Estimated by a model fitted to DFT

## corundum Al2O3, v(Al)-mediated Nb(Al) diffusion, 1- charge state
surrogate hybrid DFT (HSE06) results
migration barrier: 2.72 eV

## molybdenite (MoS2) (P6_3/mmc), Se(S)-Hf(Mo)
ML-estimated hybrid DFT (HSE06) results
binding energy E_b (energy cost of separating the pair) for neutral pair from neutral constituents: 0.06 eV

## wurtzite GaN, S(N)-Cu(Ga)
ML-hybrid DFT (HSE06) results
remark: shallow levels aren't counted
(0/-) CTL below the CBM: 1.98 eV

## hexagonal BN, Mn(B)-As(N)
ML-hybrid DFT (HSE06) results
binding energy E_b (energy cost of separating the pair) for (As(N)–Mn(B))′ formed from As(N)^{×} + Mn(B)′: 0.72 eV

## HfSiO4 (I41/amd), B migration by the interstitial mechanism, zircon-type, charge +1
ML-DFT (r2SCAN) results
migration barrier: 1.19 eV

## wurtzite AlN, Hf(Al)-As(N)
surrogate hybrid DFT (HSE06) results
binding energy E_b (energy cost of separating the pair) for (As(N)–Hf(Al))^{×} formed from As(N)^{×} + Hf(Al)^{×}: 0.42 eV

## cubic BAs (F-43m), v(As)-Ti(B)
ML-hybrid DFT (HSE06) results
binding energy E_b (energy cost of separating the pair) for (Ti(B)–v(As))^{•} formed from Ti(B)^{•} + v(As)^{×}: 1.9 eV

## rutile GeO2, W(Ge)-Si(Ge)
surrogate hybrid DFT (HSE06) results
binding energy E_b (energy cost of separating the pair) for E_F at midgap: 0.14 eV

## 4H-SiC, v(C)-mediated Hf(C) diffusion, 2- charge state
estimated DFT (r2SCAN) results
migration barrier: 4.24 eV

## rocksalt MgO, interstitial Na diffusion, 1+ charge state
estimated hybrid DFT (HSE06) results
migration barrier: 1.01 eV

## tetragonal ZrO2, interstitial vanadium diffusion, 5+ charge state
ML-hybrid DFT (HSE06) results
migration barrier: 2.59 eV

## rutile SnO2, F(O)-As(Sn)
surrogate hybrid DFT (HSE06) results
binding energy E_b (energy cost of separating the pair) for (As(Sn)–F(O))^{••} formed from As(Sn)^{•} + F(O)^{•}: -0.23 eV